Estimated by a model fitted to DFT

[estimated r2SCAN] fluorite CaF2, Y interstitial carrying total charge +1: hopping barrier for long-range diffusion = 1.33 eV
[estimated r2SCAN] wurtzite AlN, As atom at an interstitial site carrying total charge +3: migration barrier = 1.88 eV
[ML-r2SCAN] Al2O3, As_i, q = +1, corundum: rate-limiting migration barrier = 2.28 eV
[ML-predicted HSE06] Sc2O3, Cl_O–V_O pair, q = +1, bixbyite: energy barrier for diffusion (excluding formation) = 3.09 eV
[estimated r2SCAN] SiC, Re in interstitial configuration carrying total charge +1, 4H: migration barrier = 2.92 eV
[ML-predicted r2SCAN] silicon, C_Si–V_Si complex in charge state +1: hopping barrier for long-range diffusion = 2.72 eV
[ML-r2SCAN] ZrO2 in P21/c, interstitial Cu atom, q = 0, monoclinic: migration barrier = 1.87 eV
[ML-predicted r2SCAN] wurtzite BeO, S interstitial in the -2 charge state: migration enthalpy = 2.42 eV
[surrogate HSE06] Ge, interstitial Sn, q = +1, diamond-cubic: hopping barrier for long-range diffusion = 1.05 eV
[surrogate r2SCAN] ZnSe in F-43m, Be on the Zn site paired with a Zn vacancy in charge state -2, zinc-blende: migration barrier = 1.55 eV
[ML-predicted r2SCAN] LiTaO3 in R3c, interstitial palladium diffusion, rhombohedral, charge +2: migration barrier = 1.82 eV
[ML-predicted r2SCAN] ZnTe in F-43m, interstitial H atom carrying total charge -1, zinc-blende: rate-limiting migration barrier = 0.87 eV